Machine-learning estimates, not calculations

trigonal PbSb₂O₆(101̄2)/orthorhombic Ta₃N₅(110) junction; ML-predicted r2SCAN+rVV10; work of interfacial separation: 1.5 J m⁻²
hexagonal Er(101̄0)/rhombohedral CaSnO₃(011̄2) junction; ML-predicted r2SCAN+rVV10 (remark: this method failed a lab check: work of separation); work of interfacial separation: 3.1 J m⁻²